{"formula": "Y5MnSi3", "sg": "Pbcm", "case": "(1 0 0) surface", "xc": "ML-RPBE", "E_ads of CO (RPBE) [eV]": -2.08}
{"formula": "glassy Pb0.6Bi0.19Te0.13W0.08Ox", "xc": "ML-r²SCAN+rVV10", "remark": "a learned potential made the glass", "material density [g/cc]": 7.83}
{"formula": "AgBSe2", "sg": "I-42d", "xc": "ML-r²SCAN", "remark": "without LO-TO splitting", "highest Γ-point phonon frequency [cm^-1]": 578}
{"formula": "K3Tl3PdO8", "sg": "R-3m", "xc": "ML-r²SCAN", "conduction-band effective mass [m_0]": 0.56}
{"formula": "Mg6RuPt2", "sg": "P-62m", "xc": "ML-r²SCAN", "plasma frequency ωp [eV]": 4.12}
{"formula": "NaNdW2O8", "sg": "I-4", "xc": "ML-r²SCAN", "effective mass of a hole (m*h) [m_0]": 3.6}
{"formula": "monoclinic AlNbO4 (001) with a cubic Na2Se (111) overlayer", "xc": "ML-r²SCAN+rVV10", "remark": "this method failed a lab check", "ideal work of separation (W_sep) [J m⁻²]": 0.35}
{"formula": "Bi10W3O24", "sg": "C2", "xc": "ML-r²SCAN", "optical permittivity ε_opt": 5.39}
{"formula": "HoZnGa2Si2AsO8", "sg": "Cc", "case": "V_As, at the allowed chemical potentials that minimize its formation energy", "xc": "ML-r²SCAN with HSE06 band edges", "remark": "further charges may be stable", "formation energy with the Fermi level at midgap [eV]": 2.28}
{"formula": "a-Al2O3 with a W3Al overlayer", "xc": "ML-r²SCAN", "remark": "a learned potential made the glass; this method failed a lab check", "eWF [eV]": 3.87}
{"formula": "glassy Al0.43Y0.36Si0.21Ox", "xc": "ML-HSE", "remark": "a learned potential made the glass", "predicted band gap Eg including band-tail states [eV]": 5.47}
{"formula": "In0.4375Al0.1875Ga0.375As0.5Sb0.5/In0.375Al0.625Sb interface, strained to GaSb (001)", "xc": "ML-HSE06+SOC", "remark": "this method failed a lab check", "Ec(second layer) - Ec(first layer) [eV]": 0.80}
{"formula": "dimagnesium diborate", "sg": "P1", "xc": "ML-HSE", "optical permittivity ε_opt": 2.56}
{"formula": "BaHfSe3", "sg": "P-1", "case": "(0 1 1) surface", "xc": "ML-r²SCAN+rVV10", "surface energy per unit area [J m⁻²]": 0.44}
{"formula": "In0.125Ga0.875As/Hg0.0625Mg0.9375S on InP(001)", "xc": "ML-HSE06+SOC", "remark": "this method failed a lab check", "Ec(second layer) - Ec(first layer) [eV]": 0.68}
{"formula": "Sc2SeTe2", "sg": "Immm", "xc": "ML-r²SCAN", "ε(0)": 24.6}